Surrogate-model predictions

Within surrogate r2SCAN+rVV10, the Sn-terminated orthorhombic perovskite-structured calcium stannate (010)/chromium(110) interface (remark: this method failed a lab check: a work of adhesion's change between two substrates) is found to have a reversible work per unit area to separate the interface into two free surfaces of 3.35 J/m². Within surrogate r2SCAN+rVV10, a film of hafnium ditelluride (0001) on Ti8Se3(001) is found to have a work per unit area to separate the interface into two free surfaces of 1.18 J/m². Within surrogate r2SCAN+rVV10, P-6m2 TaN(10-10) on P42/mnm MnF2(101) (remark: this method failed a lab check: work of separation) is found to have a work per unit area to separate the interface into two free surfaces of 1.08 J/m². Within surrogate r2SCAN+rVV10, P4/mmm MnIr(112) on Fm-3m Co2FeAl(100) is found to have a work per unit area to separate the interface into two free surfaces of 4.26 J/m².